Rough figures, taken from calculations and perturbed at random

monoclinic ZrO2, one Cl atom in place of a host O atom paired with the Ta-on-Zr substitution at nearest-neighbour distance by approximate HSE06 → association energy for Cl_O(-1) + Ta_Zr(0) + e⁻ → Cl_O–Ta_Zr(-2) 0.5 eV
β-Ga2O3, nearest-neighbour pair of a single Si atom replacing Ga and S on the O sublattice by approximate HSE06 → binding energy (positive if they attract) (S_O(0) + Si_Ga(+1) → S_O–Si_Ga(+1)) -1.01 eV
wurtzite AlN, Mg_Al substitution next to silicon in place of one aluminum atom by approximate HSE06 → neutral-state association energy 4.84 eV
rutile SnO2 (P42/mnm), Zn occupying one Sn site directly beside the Zn_Sn substitutional defect by approximate HSE06 → pair binding energy at total charge -3 -0.01 eV
bixbyite In2O3, Ge_In-Zr_In pair by approximate HSE06 → binding energy with the Fermi level at the host's own trapped hole's level -0.45 eV
β-Si3N4, O atom at an interstitial site beside a Ge_Si substitution by approximate HSE06 → binding energy for all-neutral constituents -0.58 eV
zinc-blende GaAs, first-neighbour pair formed by one As atom in place of a host Ga atom and S at a site normally held by As by approximate HSE06 → reaction energy gain for As_Ga(0) + S_As(+1) → As_Ga–S_As(+1) 0.87 eV
4H-SiC, substitutional titanium on the silicon sublattice next to interstitial carbon by approximate HSE06 → binding energy with the Fermi level at mid-gap 1.22 eV
anatase TiO2 (I41/amd), one H atom in an interstitial position and H at an interstitial site on neighbouring sites by approximate HSE06 → binding energy when E_F lies at mid-gap -0.11 eV
rhombohedral perovskite LaAlO3, 1NN complex of H at an interstitial site with substitutional N on the O site by approximate HSE06 → binding energy (positive if they attract) (N_O(-1) + H_i(+1) → N_O–H_i(0)) 1.54 eV
silicon, F_i interstitial beside a Se atom occupying a Si site by approximate HSE06 → binding energy for E_F pinned at mid-gap 0.8 eV
wurtzite GaN, B occupying one Ga site and a single Ga vacancy on neighbouring sites by approximate HSE06 (remark: B_Ga–v_Ga can rearrange into a lower defect) → binding energy of the -3 complex 0.28 eV